Within ML-hybrid DFT (HSE06), monoclinic ZrFeBr6 (space group C2/c) is found to have an electronic dielectric constant of 4.0.
a-Ge0.27Si0.16Te0.48Se0.09 was studied in ML-r2SCAN+D3 (remark: a learned potential made the glass), where its energy of formation equals 0.0 eV per atom.
Within ML-DFT (r2SCAN), triclinic Sn5Zn2Li4Ba2Se16 (space group P-1) is found to have an electronic dielectric constant of 5.9.
Si (100) on top of InGaP2 (112) [zincblende (110)] was studied in ML-r2SCAN+rVV10 with HSE06 band edges, where its band offset VBM(Si) − VBM(InGaP2) equals 0.3 eV.
Within ML-r2SCAN+rVV10 with HSE06 band edges, the ML PdS2/Bi (0001) interface (remark: this method failed a lab check) is found to have an n-type Schottky barrier height of 0.4 eV.
amorphous SiO2/HfO2 with an oxide layer of 50% La and 50% Zr, at 3.6×10¹⁴ cations/cm² was studied in ML-DFT (r2SCAN) (remark: a learned potential made the glass; this method failed a lab check; the HfO2 is largely crystalline), where its Vth change equals -0.40 V.
A lithium substitutional on beryllium in tetragonal Be4S3Se (space group P-4m2) (optimal growth conditions for forming the defect) was studied in ML-r2SCAN with HSE06 band edges (remark: further charges may be stable), where its formation energy ΔEf with the Fermi level at the center of the bandgap equals 0.1 eV.
Within ML-r2SCAN with HSE06 band edges, a Zr2Pd contact to InAlP2 (110) (remark: this method failed a lab check) is found to have an n-type Schottky barrier height of 0.9 eV.
monoclinic In3O8 (space group C2/m) was studied in ML-r2SCAN+U, where its rigidity modulus equals 29 GPa.
Within ML-r2SCAN with hybrid band edges, ML MoS2 with an amorphous Mg2Y2O5 overlayer (remark: a learned potential made the glass; this method failed a lab check) is found to have a band offset CBM(Mg2Y2O5) − CBM(MoS2) of 3.3 eV.
monoclinic SnY4SrO8 (space group Cc) (absolute temperature 300 K) was studied in ML-DFT (r2SCAN), where its lattice thermal conductivity without isotope scattering equals 3.2 W/(m·K).
the hexagonal AlV2C(11-24) surface (space group P63/mmc) was studied in ML-DFT (LDA), where its surface energy γ equals 2.8 J m⁻².